Estimates for ideal, clean interfaces

## MgAl$_{2}$C$_{2}$(0001) [P-3m1] covered by TiGa$_{3}$(001) [I4/mmm]
estimated r2SCAN+rVV10 results
remark: this method failed a lab check: work of separation
interfacial work of separation: 1.79 J m⁻²

## Ag$_{3}$AsS$_{4}$(110) [Pmn2$_{1}$] covered by Ta$_{2}$Se$_{3}$(10-1) [P2$_{1}$/m]
estimated r2SCAN+rVV10 results
remark: this method failed a lab check: work of separation
interfacial work of separation: 0.47 J m⁻²

## CaAgP(10-10) [P-62m] covered by La$_{2}$O$_{2}$Te(101) [I4/mmm]
estimated r2SCAN+rVV10 results
interfacial work of separation: 1.37 J m⁻²

## I4/mmm HfH2(101) on Pca21 Bi2MoO6(100)
estimated r2SCAN+rVV10 results
remark: this method failed a lab check: work of separation
interfacial work of separation: 1.43 J m⁻²

## Zr$_{2}$Ni(110) [I4/mcm] covered by Ti$_{5}$Se$_{4}$(110) [I4/m]
estimated r2SCAN+rVV10 results
interfacial work of separation: 2.05 J m⁻²

## Rh$_{2}$O$_{3}$(100) [Pbcn] covered by LuMg(110) [Pm-3m]
estimated r2SCAN+rVV10 results
remark: this method failed a lab check: work of separation
interfacial work of separation: 4.95 J m⁻²

## SrCu$_{2}$O$_{2}$(100) [I4$_{1}$/amd] covered by TlF(100) [Pbcm]
estimated r2SCAN+rVV10 results
interfacial work of separation: 0.51 J m⁻²

## I4/mcm Hf2Si(211) on P-3m1 PtTe2(0001)
estimated r2SCAN+rVV10 results
interfacial work of separation: 1.66 J m⁻²

## Sc$_{5}$Si$_{3}$(10-10) [P6$_{3}$/mcm] covered by Zr(10-11) [P6$_{3}$/mmc]
estimated r2SCAN+rVV10 results
interfacial work of separation: 3.19 J m⁻²

## NdSF(001) [P4/nmm] covered by TiB$_{2}$(10-12) [P6/mmm]
estimated r2SCAN+rVV10 results
remark: this method failed a lab check: work of separation
interfacial work of separation: 1.91 J m⁻²

## IrGe$_{4}$(10-11) [P3$_{1}$21] covered by NbC(100) [Fm-3m]
estimated r2SCAN+rVV10 results
interfacial work of separation: 1.77 J m⁻²

## YGa$_{2}$(10-11) [P6/mmm] covered by Pt$_{2}$Te$_{3}$(0001) [R-3m]
estimated r2SCAN+rVV10 results
interfacial work of separation: 0.95 J m⁻²

## HgCdTe$_{2}$(100) [P-4m2] [zincblende (110)] covered by YPt$_{2}$(110) [Fd-3m]
estimated r2SCAN+rVV10 results
remark: this method failed a lab check: work of separation
interfacial work of separation: 1.76 J m⁻²

## Al$_{2}$O$_{3}$(100) [C2/m] covered by YSi$_{2}$(001) [I4$_{1}$/amd]
estimated r2SCAN+rVV10 results
remark: this method failed a lab check: work of separation
interfacial work of separation: 0.45 J m⁻²

## InSe(0001) [P6$_{3}$/mmc] covered by Ti$_{3}$AlC$_{2}$(0001) [P6$_{3}$/mmc]
estimated r2SCAN+rVV10 results
remark: this method failed a lab check: work of separation
interfacial work of separation: 2.38 J m⁻²

## Na$_{3}$OCl(110) [Pm-3m] covered by SnF$_{3}$(100) [Fm-3m]
estimated r2SCAN+rVV10 results
interfacial work of separation: 0.46 J m⁻²

## Sr(0001) [P6$_{3}$/mmc] covered by Rh(110) [Fm-3m]
estimated r2SCAN+rVV10 results
interfacial work of separation: 3.15 J m⁻²

## MnPd(110) [P4/mmm] covered by Ru$_{2}$B$_{3}$(10-12) [P6$_{3}$/mmc]
estimated r2SCAN+rVV10 results
interfacial work of separation: 3.69 J m⁻²

## TiRu(111) [Pm-3m] covered by PdAs$_{2}$(111) [Pa-3]
estimated r2SCAN+rVV10 results
interfacial work of separation: 4.24 J m⁻²

## P6/mmm NbB2(11-20) on Pbam Ti9Se2(100)
estimated r2SCAN+rVV10 results
interfacial work of separation: 5.42 J m⁻²

## TiSi$_{2}$(010) [Cmcm] covered by Pb(100) [Fm-3m]
estimated r2SCAN+rVV10 results
interfacial work of separation: 1.7 J m⁻²

## Rb$_{2}$O(111) [Fm-3m] covered by TaSi$_{2}$(0001) [P6$_{4}$22]
estimated r2SCAN+rVV10 results
remark: this method failed a lab check: work of separation
interfacial work of separation: 0.6 J m⁻²

## Pt$_{5}$Se$_{4}$(001) [P2$_{1}$/c] covered by Pt$_{2}$Ge$_{3}$(100) [Pnma]
estimated r2SCAN+rVV10 results
interfacial work of separation: 1.64 J m⁻²

## Pm-3m SrTl(111) on P-6m2 WN(10-12)
estimated r2SCAN+rVV10 results
interfacial work of separation: 2.38 J m⁻²

## ThS$_{2}$(100) [Pnma] covered by BaZnF$_{4}$(010) [Cmc2$_{1}$]
estimated r2SCAN+rVV10 results
interfacial work of separation: 0.32 J m⁻²

## Ni$_{3}$Sn$_{4}$(001) [C2/m] covered by Ir$_{2}$Si(001) [Pnma]
estimated r2SCAN+rVV10 results
interfacial work of separation: 2.83 J m⁻²

## film of AgMg(110) on Y-terminated YB$_{2}$(11−21)
estimated r2SCAN+rVV10 results
remark: this method has passed no lab check, and failed one on pairs that react
interfacial work of separation: 1.54 J m⁻²

## NaHoS$_{2}$(10-14) [R-3m] covered by AlP(110) [F-43m]
estimated r2SCAN+rVV10 results
interfacial work of separation: 0.84 J m⁻²

## K$_{2}$S(111) [Fm-3m] covered by TbMg(100) [Pm-3m]
estimated r2SCAN+rVV10 results
remark: this method failed a lab check: work of separation
interfacial work of separation: 0.55 J m⁻²

## Co$_{2}$B(211) [I4/mcm] covered by YZn(100) [Pm-3m]
estimated r2SCAN+rVV10 results
interfacial work of separation: 3.99 J m⁻²

## film of TiAl(101) on MoB$_{2}$(10−14)
estimated r2SCAN+rVV10 results
remark: this method has passed no lab check, and failed one on pairs that react
interfacial work of separation: 3.83 J m⁻²

## Pmmn Cu3Sn(100) on I41/amd TiO2(101)
estimated r2SCAN+rVV10 results
remark: this method failed a lab check: work of separation
interfacial work of separation: 0.47 J m⁻²